Estimated by a model fitted to DFT

{"formula": "orthorhombic hafnia", "sg": "#29", "case": "Al_Hf–Ca_Hf complex", "xc": "ML-predicted HSE06", "association energy (Al_Hf⁺ + Ca_Hf⁰ → (Al_Hf-Ca_Hf)⁺, > 0 is attractive) [eV]": 1.44}